| Crystal | Space group | System | Method | Remark | Result |
|---|---|---|---|---|---|
| KCu2FeV2O9 | Cmcm | - | ML-HSE | - | predicted E_g 3.1 eV |
| La7Mg2GaCu2O17 | P-1 | - | ML-r²SCAN | - | hole effective mass 3.1 mₑ |
| Li3Bi(BO3)2 | P21/c | - | ML-r²SCAN | - | formation energy per atom -2.3 eV per atom |
| a-As41Ge15S44 | - | - | an ML model of a learned potential | - | specific mass 3.3 g/cm^3 |
| ZnSSe (Se content 62.5%)/Al0.1875Ga0.8125As0.25P0.75 heterostructure, pseudomorphic on GaAs(001) | - | - | ML-HSE06+SOC | this method failed a lab check | VBM of ZnS0.375Se0.625 relative to Al0.1875Ga0.8125As0.25P0.75 -0.7 eV |
| a-Si0.54Al0.33Y0.13O1.244N0.351 | - | - | ML-r²SCAN | a learned potential made the glass | predicted E_gap (incl. tail states) 3.7 eV |
| Ti6Fe5In2 | I4/mmm | - | ML-r²SCAN | - | formation energy per atom -0.2 eV per atom |
| Cr | Im-3m | dilute Si solute | ML-r²SCAN | - | heat of solution ΔH_sol from the pure element -0.5 eV |
| Al0.9375Ga0.0625As0.5Sb0.5/GaAs0.3125Sb0.6875 on In0.75Al0.25As(001) | - | - | ML-HSE06+SOC | this method failed a lab check | VBM of Al0.9375Ga0.0625As0.5Sb0.5 relative to GaAs0.3125Sb0.6875 -0.6 eV |
| a-Si0.76Ge0.17Y0.07O1.579N0.257 | - | - | ML-r2SCAN+rVV10 | a learned potential made the glass | energy of formation -2.5 eV per atom |
| AlAs/In0.1875Al0.25Ga0.5625As0.75Sb0.25 heterostructure, pseudomorphic on In0.5Ga0.5As(001) | - | - | ML-HSE06+SOC | this method failed a lab check | CBM of In0.1875Al0.25Ga0.5625As0.75Sb0.25 relative to AlAs -0.1 eV |
| LiSc6CuS2 | P-3m1 | - | ML-r²SCAN | - | incompressibility 65 GPa |